Output of a DFT surrogate for possibly hypothetical materials:

[ML-r2SCAN+rVV10 with HSE06 band edges] monoclinic AlNbO4(001)/cubic SrO(100) junction: valence offset (film less substrate) = -1.6 eV